* NaBa4U3O12 (#229): ML-r2SCAN+U and HSE06 static relative permittivity 22
* ZrPdPbBr6 (#141): ML-r2SCAN and r2SCAN+rVV10 static relative permittivity 13
* Dy3AgSiS7 (#173): ML-r2SCAN static relative permittivity 16
* Mn4V2O9 (#165): ML-r2SCAN+U and HSE06 static relative permittivity 23
* HfTi2N4 (#62): ML-r2SCAN and HSE06 static relative permittivity 106
* NiAlTe2 (#122): ML-r2SCAN+rVV10 static relative permittivity 12
* Ca6ZnCo6Sb3O22 (Pma2): ML-r2SCAN+U and HSE06 static relative permittivity 14
* AcCuO2 (#166): ML-PBEsol+U static relative permittivity 12
* ordered Zn3In2Te2.5Se2S1.5 (#5): ML-r2SCAN and r2SCAN+rVV10 static relative permittivity 11
* NaLi5S3 (#44): ML-r2SCAN and r2SCAN+rVV10 static relative permittivity 9
* Na2ZnSi2O6 (#2): ML-r2SCAN+U and HSE06 static relative permittivity 6.1
* Ge2TeSe6 (#12): ML-r2SCAN and r2SCAN+rVV10 static relative permittivity 39
* CsLi(NO3)2 (C2/m): ML-r2SCAN static relative permittivity 5.2
* Ag2GaCrF8 (#65): ML-r2SCAN+U and HSE06 static relative permittivity 6.4
* AgCuAl2S4 (I-4): ML-r2SCANh static relative permittivity 7
* magnesium fluoride (#136): ML-r2SCAN0 static relative permittivity 5.0